Estimates, from a fitted model

# ML-estimated lattice constant c [nm]
F$_3$NaV (space group I4/mcm), 0.860
tetragonal EuCa₂Sb₂ (space group I4/mmm, No. 139), 1.030
K2As7Cd12 (space group P-6), 0.763
B$_2$H$_2$Nb (space group P4/mbm), 0.3767
Ga$_2$NiO$_6$Si (space group R$\bar{3}$), 1.181
NiPrSb (space group P6$_3$/mmc), 0.840
C$_2$InS$_2$ (space group P4/mbm), 0.716
Fe$_{0.25}$Mn$_{0.25}$Cd$_{0.25}$In$_{0.1598}$Ga$_{0.0102}$PSe$_3$ (space group R$\bar{3}$), 2.123
CoLa$_2$MgTe$_5$ (space group I4/mcm), 1.146
Ca$_3$InP$_4$Rb$_3$ (space group P6$_3$mc), 0.829
Al$_2$Pt$_8$S (space group P4/mmm), 0.890
K$_2$PdBr$_{3.6}$Cl$_{0.4}$ (space group P4/mmm), 0.4366
PbSn$_{0.1}$Ti$_{0.9}$O$_3$ (space group P4mm), 0.4602
In$_6$Mn$_6$Sc (space group P6/mmm), 0.559
NdO$_9$Tb$_3$W (space group P6$_3$), 0.772
CNiSiTb (space group P4/nmm), 0.894
Ir0.86Cu0.14O2 (space group P42/mnm), 0.4973
Ca2PdO2F2 (space group I4/mmm), 1.209
LaAg$_{0.16}$Au$_{0.84}$Sb$_2$ (space group P4/nmm), 1.167
O$_9$Sb$_2$Sr$_4$ (space group P$\bar{3}$c1), 1.437
Eu$_2$Ge$_2$NiO$_7$ (space group P$\bar{4}$2$_1$m), 0.617
Eu8C4Cl9N7 (space group P3m1), 0.957
In$_5$N$_3$ (space group I4/mcm), 1.429
Na3InN6O12 (space group R-3m), 1.260
AlNNb$_2$ (space group P6$_3$/mmc), 1.618
LaP$_3$Pd$_4$ (space group P4/nmm), 0.583
Ba$_2$F$_6$Ta (space group P$\bar{3}$m1), 0.808
CsNi2As2 (space group I4/mmm), 1.455
CaB2Mg3 (space group P6/mmm), 0.781
Fe$_{0.94}$Ni$_{0.06}$F$_2$ (space group P4$_2$/mnm), 0.4087
BiNa$_5$O$_{16}$S$_4$ (space group I4$_1$/a), 1.429
B$_2$CuO$_4$Si (space group I4/mcm), 1.185